Estimated by a model fitted to DFT

With surrogate HSE06, we obtain for a pair made of a Hf antisite on the Si site and an interstitial vanadium atom in HfSiO4 (hafnium orthosilicate) (I4_1/amd) a binding energy (positive if they attract) (Hf_Si(0) + vanadium_i(0) → Hf_Si–vanadium_i(0)) of 0.82 eV.
With surrogate HSE06, we obtain for the Lu-Cu pair (Lu_Al–Cu_i) in corundum (aluminium oxide) a binding energy (positive if they attract) (Lu_Al(0) + Cu_i(+2) → Lu_Al–Cu_i(+2)) of 0.19 eV.
Calculations on I on O's site next to Lu on Hf's site in HfO2 (Pca21) with ML-predicted HSE06 yield a binding energy (positive if they attract) (I_O(-1) + Lu_Hf(-1) → I_O–Lu_Hf(-2)) of 0.27 eV.
Calculations on the La-Cu pair (La_Zr–Cu_i) in ordered Hf0.5Zr0.5O2 (Pc) (chemically ordered alloy) with surrogate HSE06 yield a binding energy (positive if they attract) (La_Zr(-1) + Cu_i(+2) → La_Zr–Cu_i(+1)) of 0.45 eV.
Calculations on the Sc-vacancy pair (ScZn–VTe) in ZnTe (zinc telluride) with estimated HSE06 yield a binding energy (positive if they attract) (Sc_Zn(-1) + v_Te(0) → Sc_Zn–v_Te(-1)) of 0.75 eV.
Calculations on the F-Zr pair (FS–ZrZn) in zinc-blende ZnS with ML-predicted HSE06 yield a binding energy (positive if they attract) (F_S(-1) + Zr_Zn(0) → F_S–Zr_Zn(-1)) of 1.15 eV.
Calculations on As on Si's site next to F on O's site in ZrSiO4 (I41/amd) with surrogate HSE06 yield a binding energy (positive if they attract) (Fermi level at mid-gap) of -0.4 eV.
Calculations on the In-Cr pair (In_Si–Cr_i) in beta-trisilicon tetranitride with surrogate HSE06 yield a binding energy (positive if they attract) (In_Si(-1) + Cr_i(-1) → In_Si–Cr_i(-2)) of -0.09 eV.
Calculations on Pt on C's site next to interstitial Cl in C (Fd-3m) with estimated HSE06 yield a binding energy (positive if they attract) (between neutral defects) of 3.18 eV.
With ML-estimated HSE06, we obtain for the F-Li pair (F_C–Li_i) in 4H-carborundum (P6_3mc) a binding energy (positive if they attract) (Fermi level at mid-gap) of 0.57 eV.
With ML-HSE06, we obtain for the Be-Mn pair (Be_La–Mn_i) in hexagonal lanthanum(III) oxide (P-3m1) a binding energy (positive if they attract) (Be_La(-1) + Mn_i(+4) → Be_La–Mn_i(+3)) of 2.27 eV.
With surrogate HSE06, we obtain for Al on Ti's site next to Si on O's site in rutile TiO2 (P42/mnm) a binding energy (positive if they attract) (between neutral defects) of 2.62 eV.
With estimated HSE06, we obtain for the B-La pair (BGa–LaGa) in GaN (gallium(III) nitride) a binding energy (positive if they attract) (B_Ga(0) + La_Ga(+1) → B_Ga–La_Ga(+1)) of 0.91 eV.
With surrogate HSE06, we obtain for the Nb-Na pair (Nb_Ga–Na_i) in GaAs (gallium(III) arsenide) a binding energy (positive if they attract) (Nb_Ga(0) + Na_i(+1) → Nb_Ga–Na_i(+1)) of 0.22 eV.
With surrogate HSE06, we obtain for the Zn-Mn pair (Zn_Si–Mn_i) in Si (elemental silicon) a binding energy (positive if they attract) (Fermi level at the valence band's top) of 1.71 eV.
Calculations on the vacancy-C pair (v_Ga–C_i) in β-gallia (C2/m) with estimated HSE06 yield a binding energy (positive if they attract) (v_Ga(-1) + C_i(+2) → v_Ga–C_i(+1)) of 4.18 eV.
Calculations on Re on Si's site next to a vacancy of Si in Si2N2O (Cmc21) with estimated HSE06 yield a binding energy (positive if they attract) (Re_Si(+2) + v_Si(+1) → Re_Si–v_Si(+3)) of -0.17 eV.
Calculations on the vacancy-Co pair (v_In–Co_i) in bixbyite indium sesquioxide (Ia-3) with ML-HSE06 yield a binding energy (positive if they attract) (v_In(0) + Co_i(+2) → v_In–Co_i(+2)) of 2.22 eV.
Calculations on the Cl-S pair (ClO–SO) in monoclinic zirconium oxide (P2_1/c) with ML-HSE06 yield a binding energy (positive if they attract) (Cl_O(+1) + S_O(+6) → Cl_O–S_O(+7)) of -0.27 eV.
With estimated HSE06, we obtain for the Ge-N pair (GeIn–NP) in InP (indium(III) phosphide) a binding energy (positive if they attract) (Ge_In(+1) + N_P(0) → Ge_In–N_P(+1)) of -0.13 eV.
Calculations on the Ca-Cl pair (CaZn–ClO) in ZnO (zinc(II) oxide) with surrogate HSE06 yield a binding energy (positive if they attract) (between neutral defects) of -0.08 eV.
With ML-HSE06, we obtain for Ge on B's site next to Mg on B's site in h-BN (P63/mmc) a binding energy (positive if they attract) (Fermi level at the valence band's top) of -0.02 eV.
With ML-HSE06, we obtain for the Mg-vacancy pair (MgSi–VSi) in quartz (silicon dioxide) (P3_221) a binding energy (positive if they attract) (Mg_Si(-2) + v_Si(-2) → Mg_Si–v_Si(-4)) of -1.12 eV.
Calculations on the C-Li pair (C_Al–Li_i) in AlN (aluminium nitride) with estimated HSE06 yield a binding energy (positive if they attract) (C_Al(+1) + Li_i(+1) → C_Al–Li_i(+2)) of 0.31 eV.
With ML-predicted HSE06, we obtain for the Li-Na pair (LiZn–NaIn) in InGaZnO4 (indium gallium zinc oxide) (P2/m) (chemically ordered alloy) a binding energy (positive if they attract) (Li_Zn(+1) + Na_In(0) → Li_Zn–Na_In(+1)) of 0.77 eV.
Calculations on Be on In's site next to N on As's site in CuAu-I ordered InGaAs2 (P-4m2) (an ordered alloy) with surrogate HSE06 yield a binding energy (positive if they attract) (between neutral defects) of -0.29 eV.
With ML-estimated HSE06, we obtain for the Te-N pair (Te_Ge–N_i) in Ge (germanium) a binding energy (positive if they attract) (between neutral defects) of 1.29 eV.
Calculations on the S-Zr pair (SSe–ZrW) in 2H-tungsten(IV) selenide with ML-estimated HSE06 yield a binding energy (positive if they attract) (S_Se(0) + Zr_W(0) → S_Se–Zr_W(0)) of 0.21 eV.
With ML-predicted HSE06, we obtain for the C-Sc pair (CO–ScLa) in rhombohedral perovskite lanthanum aluminum oxide a binding energy (positive if they attract) (Fermi level at the conduction band's bottom) of 0.28 eV.